Predictions of a model fitted to DFT for materials that may not exist (not simulated directly).

| Formula | Theory | Remark | Formation energy [eV/atom] |
|---|---|---|---|
| amorphous GeSbSe (atomic ratio Ge:Sb:Se = 36:11:53) | ML-r²SCAN+D3 | a learned potential made the glass | -0.13 |
| amorphous GeAsTeS (atomic ratio Ge:As:Te:S = 10:7:64:19) | ML-r²SCAN+D3 | a learned potential made the glass | 0.03 |